Estimates for ideal, clean interfaces

Q: What does surrogate r2SCAN+rVV10 give for a film of orthorhombic HfSi(001) on hexagonal ZnS(0001)A [4H polytype] (remark: this method failed a lab check: work of separation)?
A: The work of separation W_sep is 1.62 J/m^2.

Task: estimate the surrogate r2SCAN+rVV10 result for a film of monoclinic Cu6Sn5(100) on tetragonal NbAs(001).
Answer: work of separation W_sep 3.12 J/m^2

Q: What does surrogate r2SCAN+rVV10 give for Cmcm ZrGe2(010) on Pnma NaMgF3(101) (remark: this method failed a lab check: work of separation)?
A: The work of separation W_sep is 1.08 J/m^2.

Q: What does surrogate r2SCAN+rVV10 give for a film of β-Mn-type Mo3Al2C(100) on rhombohedral PdCoO2(01-15)?
A: The work of separation W_sep is 4.03 J/m^2.

Q: What does surrogate r2SCAN+rVV10 give for a film of hexagonal TaS2(0001) on orthorhombic Y3Ge5(001)?
A: The work of separation W_sep is 0.86 J/m^2.

Task: estimate the surrogate r2SCAN+rVV10 result for a film of cubic Fe(111) on trigonal InSiTe3(0001) (remark: this method failed a lab check: work of separation).
Answer: work of separation W_sep 1.97 J/m^2

Q: What does surrogate r2SCAN+rVV10 give for a film of orthorhombic SrSn(010) on hexagonal LaGa2(0001)?
A: The work of separation W_sep is 1.3 J/m^2.

Q: What does surrogate r2SCAN+rVV10 give for a film of body-centered cubic W(110) on orthorhombic TlF(100) (remark: this method failed a lab check: work of separation)?
A: The work of separation W_sep is 0.66 J/m^2.

Task: estimate the surrogate r2SCAN+rVV10 result for a film of FeB-type TiB(210) on orthorhombic CaCl2(110) (remark: this method failed a lab check: work of separation).
Answer: work of separation W_sep 0.71 J/m^2

Task: estimate the surrogate r2SCAN+rVV10 result for Fm-3m MgO(100) on P2/c InTaO4(110).
Answer: work of separation W_sep 1.08 J/m^2

Task: estimate the surrogate r2SCAN+rVV10 result for a film of hexagonal Li3P(0001) on SiO2(001) [P41212].
Answer: work of separation W_sep 2.27 J/m^2

Task: estimate the surrogate r2SCAN+rVV10 result for a film of cubic SrPd2(100) on cubic AuZn(111).
Answer: work of separation W_sep 2.61 J/m^2

Q: What does surrogate r2SCAN+rVV10 give for P2/c ScTaO4(110) on R-3c IrF3(10-14)?
A: The work of separation W_sep is 2.77 J/m^2.

Q: What does surrogate r2SCAN+rVV10 give for a film of trigonal ZrSe2(0001) on cubic BaS(100)?
A: The work of separation W_sep is 0.4 J/m^2.

Q: What does surrogate r2SCAN+rVV10 give for La(001) on Ca-ended CaSnO3(010) (orthorhombic perovskite structure) (remark: this method failed a lab check: a work of adhesion's change between two substrates)?
A: The work of separation W_sep is 1.32 J/m^2.

Task: estimate the surrogate r2SCAN+rVV10 result for a film of tetragonal HgI2(001) on tetragonal CuGaTe2(110).
Answer: work of separation W_sep 0.24 J/m^2

Task: estimate the surrogate r2SCAN+rVV10 result for a film of oP10-CrB4(101) on MgCu2-type NdPt2(100).
Answer: work of separation W_sep 3.54 J/m^2

Q: What does surrogate r2SCAN+rVV10 give for Im-3m Nb(110) on Fm-3m ThP(100)?
A: The work of separation W_sep is 2.63 J/m^2.

Q: What does surrogate r2SCAN+rVV10 give for C2/m Ni3Sn4(20-1) on R-3m RbTmS2(0001) (remark: this method failed a lab check: work of separation)?
A: The work of separation W_sep is 0.45 J/m^2.

Task: estimate the surrogate r2SCAN+rVV10 result for a film of C49 ZrSi2(021) on cubic BaTe(100) (remark: this method failed a lab check: work of separation).
Answer: work of separation W_sep 0.55 J/m^2

Task: estimate the surrogate r2SCAN+rVV10 result for a film of hexagonal Pt2B(0001) on hexagonal TiSe(10-10).
Answer: work of separation W_sep 1.96 J/m^2

Task: estimate the surrogate r2SCAN+rVV10 result for a film of A15 Cr3Si(100) on cubic BaSnO3(100) (remark: this method failed a lab check: work of separation).
Answer: work of separation W_sep 2.5 J/m^2

Q: What does surrogate r2SCAN+rVV10 give for a film of monoclinic Co2Al9(001) on trigonal SnS2(0001) (remark: this method failed a lab check: work of separation)?
A: The work of separation W_sep is 1.93 J/m^2.

Q: What does surrogate r2SCAN+rVV10 give for P4/mmm FePt(101) on P-31m Ta2N(11-2-1)?
A: The work of separation W_sep is 4.07 J/m^2.